Surrogate-model predictions

At the surrogate HSE06 level, a complex of a single Ni interstitial and an interstitial Cr atom at nearest-neighbour separation in silicon shows a neutral complex dissociation energy of 0.3 eV.
At the surrogate HSE06 level, the nearest-neighbour pair of substitutional Te on the O site and the H_i defect in low quartz (SiO2) shows a binding energy with the Fermi level at mid-gap of 0.86 eV.
According to ML-HSE06, the 1NN complex of the Mg-on-Al substitution with P substituting for N in wurtzite AlN [P63mc] has a binding energy of the pair in charge state -1 of -0.16 eV.
At the estimated r2SCAN level, the +3 state of Ga on interstitial sites in ZrO2 [P42/nmc] (tetragonal) shows a migration barrier of 1.99 eV.